Output of a DFT surrogate for possibly hypothetical materials (not simulated directly).

With ML-r²SCAN, we obtain for crystalline CrTa/a-HfO<sub>2</sub> (remark: a learned potential made the glass; this method failed a lab check) a gate electrode EWF of 3.83 eV.

With ML-r²SCAN, we obtain for the (011) surface of TlSO4F (P-1, #2) (from the bulk band edges) an ionisation energy of 9.08 eV.

Calculations on an Al substitutional on Br in OsCs<sub>2</sub>O<sub>2</sub>Br<sub>4</sub> (I4/mmm, #139) with ML-r²SCAN with HSE06 band edges (remark: further charges may be stable) yield a trap level E<sub>t</sub> − E<sub>v</sub> (0/-) of 2.42 eV.

Calculations on the (103) Be<sub>4</sub>Zr<sub>3</sub>B<sub>4</sub> surface (I4/mmm, #139) with ML-r²SCAN yield a work function of 4.06 eV.

Calculations on a-Te<sub>0.93</sub>Si<sub>0.07</sub> with ML-r²SCAN+rVV10 (remark: a learned potential made the glass) yield a volumetric mass density of 5.48 g/cm³.

With ML-r²SCAN+rVV10, we obtain for amorphous Al73N19La8 oxide (remark: a learned potential made the glass) a formation energy per atom (E<sub>form</sub>) of -3.01 eV per atom.

Calculations on La3Hg6Ge2Rh (Pmm2) with ML-r²SCAN yield an electron-phonon resistivity at 300 K of 106 μΩ·cm.

With ML-HSE06, we obtain for Mn6Fe17O32 (P-1) a high-frequency relative permittivity of 5.48.

With ML-r²SCAN with HSE06 band edges, we obtain for Sc on BAs(110) (remark: this method failed a lab check) a Schottky barrier to the conduction band of 1.28 eV.

With ML-r²SCAN+rVV10 with HSE06 band edges, we obtain for Si<sub>3</sub>N<sub>4</sub>(10-10) (P31c)/Bi<sub>2</sub>Te<sub>2</sub>Se(0001) (R-3m) a VBO (Si<sub>3</sub>N<sub>4</sub> relative to Bi<sub>2</sub>Te<sub>2</sub>Se) of -1.07 eV.

With ML-r²SCAN, quasi-harmonic to first order, we obtain for Ti<sub>6</sub>Hf<sub>3</sub>Si<sub>3</sub>C (Fm-3m, #225) a direction-averaged linear expansion coefficient α<sub>L</sub>(300 K) computed with the r2SCAN functional of 7.2 ppm/K.

Calculations on ZnRh<sub>3</sub>Sr<sub>3</sub> (Cmcm, #63) with ML-r²SCAN yield an estimated band-gap energy of 0.00 eV.

With ML-r²SCAN+rVV10, we obtain for TiAl<sub>3</sub>(001) (I4/mmm) grown on ScPO<sub>4</sub>(100) (I4<sub>1</sub>/amd) (remark: this method failed a lab check) a work of separation (WoS) of 1.09 J/m2.

With ML-r²SCAN+rVV10, we obtain for FeAs<sub>2</sub>(101) (Pnnm) grown on CaGeN<sub>2</sub>(001) (I-42d) (remark: this method failed a lab check) a work of separation (WoS) of 2.21 J/m2.

With ML-HSE06 + SOC, we obtain for the interface of Zn<sub>0.4375</sub>Cd<sub>0.3125</sub>Mg<sub>0.25</sub>S<sub>0.125</sub>Te<sub>0.875</sub> with Al<sub>0.375</sub>Ga<sub>0.625</sub>As<sub>0.75</sub>Sb<sub>0.25</sub>, coherently strained to (001)-oriented InAs (remark: this method failed a lab check) a VBO (Zn<sub>0.4375</sub>Cd<sub>0.3125</sub>Mg<sub>0.25</sub>S<sub>0.125</sub>Te<sub>0.875</sub> relative to Al<sub>0.375</sub>Ga<sub>0.625</sub>As<sub>0.75</sub>Sb<sub>0.25</sub>) of -0.54 eV.

With ML-r²SCAN, we obtain for the (10-11) surface of LaYN2 (R-3m) (from the bulk band edges) an ionisation energy of 2.40 eV.

With ML-HSE06, we obtain for Fe<sub>2</sub>Mg<sub>3</sub>SiO<sub>8</sub> (P2<sub>1</sub>, #4) an estimated band-gap energy of 3.80 eV.

With ML-r²SCAN, we obtain for PdHgAg<sub>2</sub>Fr<sub>6</sub>F<sub>14</sub> (Pmm2, #25) a hole effective mass m<sub>h</sub>* of 1.89 m_e.

With ML-r²SCAN+rVV10, we obtain for amorphous Ti53Ga41Ge6 oxide (remark: a learned potential made the glass) a volumetric mass density of 4.39 g/cm³.

Calculations on the Pt(111)/Li-terminated LiAlO<sub>2</sub>(101) (γ-LiAlO2 type) interface with ML-r²SCAN+rVV10 with HSE06 band edges yield a Schottky barrier to the conduction band of 3.63 eV.

With ML-r²SCAN+rVV10, we obtain for KCl(100) (Fm-3m) grown on BP(110) (F-43m) (remark: this method failed a lab check) a work of separation (WoS) of 0.19 J/m2.

With ML-HSE06, we obtain for RuLi<sub>4</sub>SbO<sub>6</sub> (Cm, #8) an estimated band-gap energy of 2.23 eV.

Calculations on Fm-3m Pt(111) on Pnma IrSi(010) with ML-r²SCAN+rVV10 (remark: this method failed a lab check) yield a work of separation (WoS) of 4.27 J/m2.

With ML-HSE06, we obtain for Zn<sub>9</sub>Na<sub>6</sub>N<sub>8</sub> (Imm2, #44) an estimated band-gap energy of 0.85 eV.

Calculations on CdZn7Se8 (F-43m) with an ML model of a calculation of effective masses (r²SCAN on HSE06's structure, without spin-orbit coupling) yield a direction-averaged hole mass of 0.75 m_e.

With ML-HSE06, we obtain for a Se substitutional on Sb in ScCa<sub>2</sub>SbO<sub>6</sub> (P2<sub>1</sub>/c, #14) (remark: further charges may be stable) a trap level E<sub>t</sub> − E<sub>v</sub> (+/0) of 3.33 eV.

Calculations on Pt<sub>11</sub>NiTi<sub>4</sub> (P4mm, #99) with ML-r²SCAN yield a rigidity modulus of 108 GPa.

With ML-r²SCAN, we obtain for CrV<sub>15</sub> (Cmmm, #65) a Drude plasma energy ħΩ_p of 5.33 eV.

Calculations on the Ni(111)/Mo<sub>2</sub>C(101) (ζ-Fe2N type) interface with ML-r²SCAN+rVV10 (remark: this method failed a lab check) yield an interfacial cleavage energy of 4.09 J/m2.

With ML-r²SCAN, we obtain for terbium oxysulfide (Tb<sub>2</sub>O<sub>2</sub>S) (P-3m1, #164) (remark: 4f levels left out) an estimated band-gap energy of 3.37 eV.

Calculations on monolayer PbI2 on Y(0001) with ML-r²SCAN+rVV10 with HSE06 band edges (remark: this method failed a lab check) yield a Schottky barrier to the conduction band of 1.20 eV.

Calculations on amorphous Ag54Al27Zr19 oxynitride with 24% N with ML-r²SCAN with HSE06's shift (remark: a learned potential made the glass; this method failed a lab check) yield an estimated E<sub>Tauc</sub> of 2.69 eV.